{"compound": "a-SiO₂/(Ag,Te)Ox/a-HfO₂ (Ag:Te = 75:25 in the interlayer)", "method": "ML-DFT-r2SCAN", "remark": "a learned potential made the glass; this method failed a lab check; the HfO2 is largely crystalline", "threshold voltage shift [V]": -0.911}
{"compound": "a-SiO₂/(Dy,B)Ox/a-HfO₂ (Dy:B = 75:25 in the interlayer)", "method": "ML-DFT-r2SCAN", "remark": "a learned potential made the glass; this method failed a lab check; the HfO2 is largely crystalline", "threshold voltage shift [V]": -0.310}
{"compound": "a-SiO₂/(Lu,Sc)Ox/a-HfO₂ (Lu:Sc = 50:50 in the interlayer)", "method": "ML-DFT-r2SCAN", "remark": "a learned potential made the glass; this method failed a lab check; the HfO2 is largely crystalline", "threshold voltage shift [V]": -0.188}
{"compound": "amorphous SiO2/HfO2 with an oxide layer of 75% Sr and 25% Dy", "method": "ML-DFT-r2SCAN", "remark": "a learned potential made the glass; this method failed a lab check; the HfO2 is largely crystalline", "threshold voltage shift [V]": -1.004}